rhombohedral TlB2P3F18 in R-3
functional: ML-DFT-r2SCAN
shear modulus: 4.5 GPa

Ba2CaP4 in C2/c
functional: ML-r²SCAN+rVV10
shear modulus: 26 GPa

WMo6Os2C9 in P-6m2
functional: ML-DFT-r2SCAN
shear modulus: 249 GPa

monoclinic Pu5Te6 in C2/m
functional: ML-r²SCAN+rVV10
shear modulus: 24 GPa